{"compound": "KLiMgS₂ (potassium lithium magnesium sulfide)", "space_group": "I4̄m2", "method": "ML-DD-r2SCANH with spin-orbit coupling", "estimated band gap [eV]": 5.60}
{"compound": "(SF3)(BF4)", "space_group": "I222", "method": "ML-HSE", "estimated band gap [eV]": 7.78}
{"compound": "intermetallic Ga₃Au", "space_group": "Cmcm", "method": "ML-HSE", "estimated band gap [eV]": 0.00}
{"compound": "BaCd(O₂)₂", "space_group": "P2₁/c", "method": "ML-HSE", "estimated band gap [eV]": 3.46}